Predictions of a model fitted to DFT for real and hypothetical materials (not first-principles results).

We ran ML-r2SCAN+rVV10 on TiN(001) on O-ended PdCoO2(0001) (delafossite structure) (remark: this method failed a lab check) and found that its ideal work of separation is 2.9 J m-2.
We ran ML-r2SCAN+rVV10 on W(110) on Sc-ended ScB2(0001) (aluminium diboride structure) (remark: this method failed a lab check) and found that its ideal work of separation is 4.1 J m-2.
We ran ML-r2SCAN+rVV10 on cadmium(0001) on top of Nb-terminated niobium diboride (0001) (remark: this method failed a lab check) and found that its ideal work of separation is 3.0 J m-2.
When niobium(110) on top of tungsten carbide-type tantalum nitride (10−10) is calculated with ML-r2SCAN+rVV10 (remark: this method failed a lab check), the ideal work of separation is 3.8 J m-2.
When iron(110) on top of Ti-terminated titanium tin carbide (0001) is calculated with ML-r2SCAN+rVV10 (remark: this method failed a lab check), the ideal work of separation is 4.8 J m-2.
We ran ML-r2SCAN+rVV10 on cadmium(0001) on top of B-terminated titanium diboride (0001) (remark: this method failed a lab check) and found that its ideal work of separation is 2.2 J m-2.
We ran ML-r2SCAN+rVV10 on molybdenum(110) on top of zirconium nitride (001) (remark: this method failed a lab check) and found that its ideal work of separation is 3.2 J m-2.
When nickel monoaluminide (110) on top of calcium stannate (001) is calculated with ML-r2SCAN+rVV10 (remark: this method failed a lab check), the ideal work of separation is 2.0 J m-2.
We ran ML-r2SCAN+rVV10 on Sr(111) on MoB2(01−12) (rhombohedral MoB2 structure) (remark: this method failed a lab check) and found that its ideal work of separation is 2.3 J m-2.
We ran ML-r2SCAN+rVV10 on vanadium(110) on top of molybdenum diboride (01−12) (remark: this method failed a lab check) and found that its ideal work of separation is 5.0 J m-2.
When CuPd(110) on top of hafnium carbide (110) is calculated with ML-r2SCAN+rVV10 (remark: this method failed a lab check), the ideal work of separation is 4.0 J m-2.
We ran ML-r2SCAN+rVV10 on indium(101) on top of lithium gallate (100) (remark: this method failed a lab check) and found that its ideal work of separation is 1.3 J m-2.